# Learned estimates of DFT results (not simulated directly)

Task: estimate the ML-DFT (r2SCAN) result for crystalline Fe on amorphous HfO2 (remark: a learned potential made the glass; this method failed a lab check).
Answer: eWF 4.3 eV

Q: What does ML-DFT (r2SCAN) give for the crystalline Ti–a-HfSiO₄ interface (remark: a learned potential made the glass; this method failed a lab check)?
A: The eWF is 3.9 eV.

Q: What does ML-DFT (r2SCAN) give for CdGa on amorphous Al2O3 with 2 O/nm² between them (remark: a learned potential made the glass; this method failed a lab check)?
A: The eWF is 4.5 eV.

Q: What does ML-DFT (r2SCAN) give for the BiIn–a-HfO₂ interface (remark: a learned potential made the glass; this method failed a lab check)?
A: The eWF is 4.1 eV.

Task: estimate the ML-DFT (r2SCAN) result for the Au₃Ba–a-HfO₂ interface, with 2 interfacial O atoms per nm² (remark: a learned potential made the glass; this method failed a lab check).
Answer: eWF 4.0 eV

Task: estimate the ML-DFT (r2SCAN) result for the crystalline V₃WC₄–a-ZrO₂ interface (remark: a learned potential made the glass; this method failed a lab check).
Answer: eWF 4.3 eV

Q: What does ML-DFT (r2SCAN) give for the Rh₃Ir–a-SiO₂ interface (remark: a learned potential made the glass; this method failed a lab check)?
A: The eWF is 4.7 eV.

Q: What does ML-DFT (r2SCAN) give for CaNi on amorphous ZrO2 (remark: a learned potential made the glass; this method failed a lab check)?
A: The eWF is 3.6 eV.

Q: What does ML-DFT (r2SCAN) give for the crystalline Sr–a-SiO₂ interface (remark: a learned potential made the glass; this method failed a lab check)?
A: The eWF is 2.8 eV.

Task: estimate the ML-DFT (r2SCAN) result for the crystalline IrTc–a-ZrO₂ interface, with 4.5 interfacial O atoms per nm² (remark: a learned potential made the glass; this method failed a lab check).
Answer: eWF 5.0 eV

Q: What does ML-DFT (r2SCAN) give for the Ti₃Tl–a-Al₂O₃ interface, with 2 interfacial O atoms per nm² (remark: a learned potential made the glass; this method failed a lab check)?
A: The eWF is 3.9 eV.

Q: What does ML-DFT (r2SCAN) give for the Ag₃Nb–a-HfO₂ interface (remark: a learned potential made the glass; this method failed a lab check)?
A: The eWF is 3.9 eV.

Q: What does ML-DFT (r2SCAN) give for the crystalline ZrHfC₂–a-Al₂O₃ interface, with 2 interfacial O atoms per nm² (remark: a learned potential made the glass; this method failed a lab check)?
A: The eWF is 3.8 eV.

Task: estimate the ML-DFT (r2SCAN) result for the Zr₃Sc–a-SiO₂ interface (remark: a learned potential made the glass; this method failed a lab check).
Answer: eWF 3.5 eV

Q: What does ML-DFT (r2SCAN) give for RhSb on amorphous HfSiO4 with 2 O/nm² between them (remark: a learned potential made the glass; this method failed a lab check)?
A: The eWF is 5.3 eV.

Task: estimate the ML-DFT (r2SCAN) result for the crystalline IrTc–a-ZrO₂ interface, with 7 interfacial O atoms per nm² (remark: a learned potential made the glass; this method failed a lab check).
Answer: eWF 5.4 eV